## K7Se5S10 (space group C2/c)
ML-DFT-HSE06 results
predicted band-gap energy: 1.23 eV

## C₂₀H₂₀Cl₄CuN₁₄ (space group P-1)
ML-DFT-HSE06 results
predicted band-gap energy: 3.15 eV

## BeMgSiB₅ (space group P2₁/c)
ML-DFT-HSE06 results
predicted band-gap energy: 1.81 eV

## Mn₃SrRb₂F₁₂ (space group R-3m)
ML-DFT-HSE06 results
predicted band-gap energy: 1.48 eV

## BiAg₂Sr₂SbS (space group I4mm)
ML-GW (G₀W₀@r2SCAN) results
predicted band-gap energy: 0.47 eV

## NpCu₂RbS₄ (space group C2/m)
ML-DFT-HSE06 results
predicted band-gap energy: 0.48 eV

## Sr4Al3CuO12 (space group P21/c)
ML-GW (G₀W₀@HSE06) results
predicted band-gap energy: 3.05 eV

## Ca2Cu3TaO6 (space group P-1)
ML-DFT-HSE06 results
predicted band-gap energy: 3.21 eV

## ZnH4C4O4 (space group C2)
ML-DFT-HSE06 results
predicted band-gap energy: 6.81 eV

## Zn2Lu2O5 (space group R3m)
ML-DD-RSH-CAM with spin-orbit coupling results
predicted band-gap energy: 5.20 eV

## Rh₂CdV₄Ca₂O₁₂ (space group R3)
ML-DFT-HSE06 results
predicted band-gap energy: 2.22 eV

## KTlS2 (space group I4/mcm)
ML-DFT-HSE06 results
predicted band-gap energy: 2.16 eV

## Y5MgGeTe2Se4 (space group P-3m1)
ML-DFT-HSE06 results
predicted band-gap energy: 0.00 eV

## Te32BP31 (space group P-43m)
ML-DFT-HSE06 results
predicted band-gap energy: 0.81 eV

## RhAg₁₁Al₆HfLi₆F₅₀ (space group C2/c)
ML-DFT-HSE06 results
predicted band-gap energy: 0.74 eV

## AlNaS₂ (space group I4₁/amd)
ML-G0W0 with spin-orbit coupling results
predicted band-gap energy: 4.23 eV

## Ga8Y8As8P7N (space group P1)
ML-HSEsol results
predicted band-gap energy: 0.62 eV

## FrNa2NpO5 (space group Immm)
ML-DFT-HSE06 results
predicted band-gap energy: 2.95 eV

## SrYN₂ (space group R3m)
ML-DFT-HSE06 results
predicted band-gap energy: 0.68 eV

## BaPd2S3 (space group P41212)
ML-DFT-HSE06 results
predicted band-gap energy: 1.92 eV

## IrPSe (space group P2₁3)
ML-DD-r2SCANH with spin-orbit coupling results
predicted band-gap energy: 2.10 eV

## Ca7Mg(O2)8 (space group P1)
ML-DFT-HSE06 results
predicted band-gap energy: 5.16 eV

## GdRb₂CsBr₆ (space group R3)
ML-DFT-HSE06 results
predicted band-gap energy: 5.47 eV

## GaNi₂Si (space group P4/mmm)
ML-DFT-HSE06 results
predicted band-gap energy: 0.00 eV

## PbSb11 (space group Cm)
ML-DFT-HSE06 results
predicted band-gap energy: 0.00 eV

## CdCa₂Te₃ (space group Pnma)
ML-DD-RSH-CAM with spin-orbit coupling results
predicted band-gap energy: 2.36 eV

## Cs₂GeI₄Cl₂ (space group C2/m)
ML-DFT-HSE06 results
predicted band-gap energy: 1.11 eV

## MoZrO₄ (space group C2/m)
ML-DFT-HSE06 results
predicted band-gap energy: 1.32 eV

## AgGeOAs (space group Pmc2₁)
ML-DFT-HSE06 results
predicted band-gap energy: 0.21 eV

## GaHgPSe (space group Pca2₁)
ML-GW (G₀W₀@r2SCAN) results
predicted band-gap energy: 1.29 eV

## KRb3Ge2Se3SO2 (space group P-1)
ML-DFT-HSE06 results
predicted band-gap energy: 3.33 eV

## MnCa₂Se₃ (space group Pnma)
ML-DFT-HSE06 results
predicted band-gap energy: 2.76 eV